Neural-network predictions for materials that may not exist (not first-principles results):

compound; symmetry; method; remark; result
orthorhombic BiMn2K; Pmna; ML-r2SCAN+rVV10; -; estimated minimum direct band gap 0.61 eV
monoclinic Ru2Ag2MgCs4Se4O4; C2/m; ML-r²SCAN; -; crystal density 5.15 g/cm^3
monoclinic Pd2Nb4Ta5; C2/m; ML-r²SCAN; -; luminous transmittance T_lum for a 10 nm thin film 18.2 %
monoclinic La8BO3; C2/m; ML-r2SCAN+rVV10; -; electronic DOS at the Fermi energy 0.73 per eV per atom
tetragonal LiZn2Mg; P4/mmm; ML-r²SCAN; -; interband ε2 at 1 eV 29.9
tetragonal CaCd3F8; I4/mmm; ML-r²SCAN; -; total IR intensity 2669 km/mol
rhombohedral Th2SiN4; R-3m; ML-r²SCAN; -; estimated band gap with SOC 1.89 eV
monoclinic In2YLiNa2S6; Cm; ML-r²SCAN; -; hole Fröhlich coupling constant 2.78
Mn4AuC2S; P-6m2; ML-r²SCAN; -; DOS at the Fermi level (SOC included) 0.245 per eV per atom
cubic V6Zn4N12Te; I-43m; ML-HSE; -; estimated minimum direct band gap 2.05 eV
amorphous Ti41Zr36Pt23; -; ML-r²SCAN; a learned potential made the glass; average atomic coordination 12.3
hexagonal barium difluoride; P-62m; ML-r2SCAN+rVV10 shifted to the HSE06 gap; -; index of refraction n for 589 nm light 1.56